README: all listed values are machine-learned estimates of what the stated method would give and should not be cited as calculations or measurements. Some random noise has been added.

Evaluating the relaxed work of adhesion for the Os(0001)/PdCoO2(01-12) (delafossite structure) junction incorporating 13.1 B atoms per square nanometre (remark: not checked against measurements) with surrogate r2SCAN gives 2.67 J/m².
For an interstitial Ta atom at the boundary between Ge(001) and a film of GdSi2 (ThSi2 type) (remark: an idealized interface), the segregation energy (negative when the best interface site is more stable than a site inside the semiconductor) expected from surrogate r2SCAN is -3.4 eV.
Next is the As-on-Si substitution at the HfGe/Si(001) interface (remark: an idealized interface), where surrogate r2SCAN puts the segregation energy (energy change on moving the dopant from inside the semiconductor to its most stable interface site) at -0.8 eV.
The surrogate r2SCAN number for the interfacial segregation energy (energy at the preferred interface site, taking the semiconductor interior as zero) of the Ru_i defect sitting between the Ni3Si film and the Ge(111) surface (remark: an idealized interface) is -2.6 eV.
At the surrogate HSE06 level, the neutral-pair binding energy (positive when the pair is more stable than its separate neutral parts) for the first-neighbour pair formed by an extra Al atom on the monolayer and an extra S atom on the monolayer in monolayer WS2 is 3.0 eV.
Surrogate HSE06 puts the overall cluster binding energy (all species neutral, positive when more stable than the fully separated parts) for the BiAs3V cluster in germanium at about 6.0 eV.
Applied to the Sc(0001)/In2O3(110) (bixbyite structure) interface with a sheet density of 5.5e14 C atoms per cm² (remark: not checked against measurements), surrogate r2SCAN gives the work of separation (relaxed separated slabs minus the joined interface, per unit area, with the impurity on its preferred side) as about 5.4 J/m².
In this work, the pair binding strength (energy by which the neutral pair lies below its separate neutral constituents) for the 1NN complex of a vacancy on the Te sublattice with the Pd-on-Te substitution in monolayer MoTe2 at the surrogate HSE06 level is about 0.6 eV.
The entry for the complex formed when an interstitial Ta atom joins a dopant-vacancy complex of composition Al4V in Si (Fd-3m) records the surrogate HSE06 interstitial binding energy (relative to the existing neutral cluster and a distant neutral interstitial, positive if bound) as 1.9 eV.
Going by surrogate r2SCAN+rVV10, the relaxed work of adhesion for the Pb(111)/ruthenium diboride-type RuB2(110) interface with 5.5e14 atoms/cm² of S (remark: this method has passed no lab check, and failed one on pairs that react) should be 0.7 J/m².
Based on surrogate HSE06, the neutral-state binding energy for a single Ca atom replacing Al next to an interstitial Sc atom in wurtzite AlN is estimated at 5.1 eV.
For the relaxed separation energy per unit area of Co(0001) in contact with Ti-ended Ti5Si3(0001) (Mn5Si3 structure) across an interface containing H at a dose of 1.0e15 cm^-2 (remark: not checked against measurements), surrogate r2SCAN yields about 3.20 J/m².
In surrogate r2SCAN, the solute segregation energy (energy with the dopant at its preferred interface site less that with it in the semiconductor) associated with the C-on-Si substitution at the interface between Li and Si(111) (remark: an idealized interface) is -0.6 eV.
Note on the N_Si substitutional defect sitting between the IrSi (MnP type) film and the SiGe(001) surface (remark: an idealized interface): minimum segregation energy (interface minus semiconductor interior, at the most favourable site) with surrogate r2SCAN is -1.66 eV.
According to surrogate r2SCAN, the interfacial work of separation for MoN-ended δ-MoN-type MoN(11-20) coated with Bi(0001), with Cl at an areal density of 3.6 nm^-2 at the boundary (remark: not checked against measurements) equals 0.08 J/m².
Question: For a film of RuAl(110) on NiGe(011) (MnP structure) with 8.4 atoms/nm² of B at the interface (remark: this method has passed no lab check, and failed one on pairs that react), what is the film-substrate work of separation (including relaxation, with the impurity remaining on the surface where it is more stable) in surrogate r2SCAN+rVV10? Answer: 3.0 J/m².
The predicted impurity-modified work of separation for a layer of Ru(0001) on a substrate of C-ended WC(0001) (tungsten carbide structure) with an amount of Si equivalent to 0.17 ML sandwiched between them (remark: not checked against measurements), using surrogate r2SCAN, is 3.7 J/m².
